These notes report only estimates from a machine-learned model of what the named methods would give, not calculations or measurements. Some random noise has been added.

Q: What is the ML-predicted r2SCAN segregation energy (final minus initial energy as the dopant leaves the semiconductor interior for the best interface site) for one Ag atom in an interstitial position in the interfacial region of Pt2Si (ThH2 type)/SiGe(001) (remark: an idealized interface)? A: -2.04 eV.
ML-predicted r2SCAN | a substitutional Ga atom placed at the Zn-on-Si(110) interface (remark: an idealized interface) | interfacial dopant segregation energy | -0.9 eV
The dopant segregation energy obtained with ML-predicted r2SCAN for the N interstitial at the Ge(001) face beneath a layer of Pd (remark: an idealized interface) is -1.3 eV.
[ML-predicted r2SCAN] The segregation energy (negative when the best interface site is more stable than a site inside the semiconductor) for Sn substituting for Si at the interface of amorphous Ga2O3 on Si3Ge(001) (remark: an idealized interface; a learned potential made the glass) is -0.01 eV.
The short answer is that the ML-predicted r2SCAN interface segregation energy (referenced to the dopant inside the semiconductor, negative if the best interface site attracts it) for an interstitial Sc atom in the interfacial region of ZrGe2/Si(001) (remark: an idealized interface) is -2.2 eV.
For the amorphous Al0.6Hf0.4O1.7/SiGe(001) interface with an extra Pd atom between lattice sites (remark: an idealized interface; a learned potential made the glass), the ML-predicted r2SCAN segregation energy (best interface site versus semiconductor bulk, negative values favour pile-up) is about -0.27 eV.
The value we adopt for the ML-predicted r2SCAN solute segregation energy (energy with the dopant at its preferred interface site less that with it in the semiconductor) of LaGe on Si(110) with Zn on a host lattice site at the interface (remark: an idealized interface) is about -1.7 eV.
For the segregation energy (minimum dopant energy over interface sites minus its energy within the semiconductor) of the Y5Si3/Ge(001) interface with Ga substituting for Ge (remark: an idealized interface), ML-predicted r2SCAN yields about -0.7 eV.
For the interface segregation energy (referenced to the dopant inside the semiconductor, negative if the best interface site attracts it) for the Pd_i defect at the plane of contact between HfSi and SiGe(001) (remark: an idealized interface), the ML-predicted r2SCAN value is -1.4 eV.
ML-predicted r2SCAN | Zn at an interstitial site at the plane of contact between ScB2 and SiGe(001) (remark: an idealized interface) | dopant segregation energy | -1.85 eV
The ML-predicted r2SCAN data give the interfacial dopant segregation energy for an interstitial Hf atom at the boundary between Ge(110) and a film of ScCu (relaxed from COD 1523972) (remark: an idealized interface) as -3.4 eV.
For the bulk-to-interface transfer energy (dopant energy at the best interface site minus that in the semiconductor) for Ge on the Si sublattice at the buried interface of TaGe2 (CrSi2 type)-covered Si(001) (remark: an idealized interface), the ML-predicted r2SCAN value is 0.0 eV.
Based on ML-predicted r2SCAN, the solute segregation energy (energy with the dopant at its preferred interface site less that with it in the semiconductor) for Mg on the Ge sublattice at the buried interface of Ni3Si (Cu3Au type)-covered Ge(111) (remark: an idealized interface) is estimated at -1.7 eV.
The ML-predicted r2SCAN functional places the interfacial segregation energy (energy at the preferred interface site, taking the semiconductor interior as zero) for one W atom in an interstitial position at the plane of contact between LaGe and Si(110) (remark: an idealized interface) at -2.69 eV.
The ML-predicted r2SCAN data give the dopant segregation energy for the Sc_i defect at the junction of HfZn2 (relaxed from COD 7221109) and Si(001) (remark: an idealized interface) as about -2.48 eV.
